These calculated values have been blurred a little, so none is exact

approximate HSE06 hybrid DFT predicts that Ta on Hf's site next to Y on Hf's site in monoclinic HfO2 (P21/c) has a (0/−) level relative to the valence band maximum of 4.6 eV.